ML-r²SCAN gives Co₄Bi₄B₈Sb₈Pd₃ (space group P3̄m1) a color coordinate L* of 79.3.
ML-r²SCAN gives HfNbSi (space group P4/nmm) a reflectivity at 550 nm of 53.3 %.
ML-r²SCAN gives CaY₄Ir₅ (space group P4/mmm) a plasmonic quality factor −ε1/ε2 at 633 nm of 1.03.
ML-r²SCAN gives CaTb₂SnO₆ (space group Amm2) a square of the largest thickness-shear coupling factor k of 2.1 %.
ML-r²SCAN predicts that BiGaRh₂Se₆ (space group P2₁/m) has an energy separation ΔE to the next valence band of 0.162 eV.
ML-r²SCAN gives Zr4PN3 (space group P63/mmc) a fraction of daylight transmitted by a 10-nm-thick film of 28.0 %.
ML-r2SCAN+U gives CoHfTaO6 (space group P42nm) a mh* along c of 4.1 m_0.
ML-r2SCAN+rVV10 predicts that tetragonal In(110) grown on cubic Sc₃InN(111) has a contact potential difference Φ(In) − Φ(Sc₃InN) of -0.11 eV.
ML-r2SCAN shifted to the HSE06 gap predicts that zircon-type TbPO₄ has a RI at 589 nm of 1.75.
ML-r²SCAN predicts that AuBi(BO3)2 (space group R-3) (at 300 K) has a thermal diffusivity of the lattice of 1.19 mm²/s.
ML-r²SCAN predicts that Hf₂Co₃Ni (space group R3̄m) has a bandwidth of spin-wave excitations of 673 meV.
ML-r²SCAN gives PtWMn2 (space group P4/mmm) an imaginary relative permittivity (2nk) at 633 nm of 30.9.
ML-r²SCAN predicts that YF3 (space group P63/m) has a m*_DOS,h of 12.1 m_0.
ML-r²SCAN gives SrCu2O3 (space group Cmmm) a vibrational zero-point energy of 53.5 meV per atom.
ML-r2SCAN+rVV10 gives HgIn4P4S (space group R3m) an electron effective mass in the ab plane of 0.071 m_0.
ML-r2SCAN+rVV10 shifted to the HSE06 gap predicts that Rb₂LiRuCl₆ (space group P3̄m1) has a constringence of 17.7.